All values below are estimates from a machine-learned model of what the named method would give, not calculations or measurements. Some random noise has been added.

If estimated HSE06 is used for the first-neighbour pair formed by an interstitial Cu atom and P occupying one O site in TiO2 (I41/amd), the resulting binding energy (separated minus paired, all defects neutral) is 2.28 eV.
For the neutral-state binding energy of litharge-type SnO in which the Sn monovacancy has captured Cr at an interstitial site, estimated HSE06 yields about 1.7 eV.
The short answer is that the estimated HSE06 neutral binding energy (referenced to the two isolated neutral defects, positive if pairing is favoured) for the nearest-neighbour pair of the Cr interstitial and one vanadium atom in an interstitial position in ZrSiO4 is about 0.9 eV.
The estimated HSE06 data give the neutral-state binding energy for the N_Sb substitutional defect in the first coordination shell of a single Hf interstitial in zinc-blende GaSb as about 1.9 eV.
We consider the nearest-neighbour configuration of the Sb-on-C substitution and the Mo interstitial in 3C-SiC, for which the estimated HSE06 complex binding energy (sum of the two neutral formation energies minus that of the neutral pair) is 0.66 eV.
Density functional theory with estimated HSE06 puts the pair binding energy (neutral charge states, negative if unbound) for Ni substituting for Ge next to H substituting for O in quartz-type GeO2 at 2.3 eV.
For the binding energy (neutral pair relative to its separate neutral parts, positive if bound) of the 1NN complex of the Co-on-Mo substitution with P occupying one Se site in monolayer MoSe2, estimated HSE06 yields 1.6 eV.
Entry for the Sc_i defect in the first coordination shell of Zr on the Cd sublattice in CdTe (F-43m): estimated HSE06 binding energy (separated minus paired, all defects neutral) = 0.4 eV.
Density functional theory with estimated HSE06 puts the binding energy (cost of moving the two defects far apart, all species neutral) for a complex of an interstitial Nb atom and an extra S atom between lattice sites at nearest-neighbour separation in GeO2 (P3121) at 3.7 eV.
[estimated HSE06] The pair dissociation energy (energy needed to split the neutral pair into isolated neutral defects) for W at an interstitial site directly beside the Cl_O substitutional defect in Y2O3 is about -0.6 eV.
In this work, the binding energy for Ge occupying one Si site and one W atom in place of a host Si atom side by side in 4H-SiC (remark: all defects neutral) at the estimated HSE06 level is 0.36 eV.
When the vanadium interstitial directly beside a single B atom replacing In in In0.5Ga0.5As, with In and Ga in alternate (001) planes (the real alloy is mostly random) is treated with estimated HSE06, the pair binding energy (neutral charge states, negative if unbound) is about 1.2 eV.
The short answer is that the estimated HSE06 neutral-state binding energy for hexagonal La2O3 containing P occupying one O site and a single Cl interstitial as nearest neighbours is about 0.4 eV.
Density functional theory with estimated HSE06 puts the neutral complex binding energy for an interstitial vanadium atom next to the P-on-Ga substitution in GaAs (F-43m) at 1.89 eV.
The binding energy (drop in energy from two distant neutral defects to one neutral pair) obtained with estimated HSE06 for one Br atom in place of a host S atom with a single Co adatom as its nearest neighbour in monolayer MoS2 is 1.6 eV.
For the Na_i defect directly beside substitutional Ca on the Ge site in GeO2 (P42/mnm), the estimated HSE06 neutral-state binding energy is 3.74 eV.
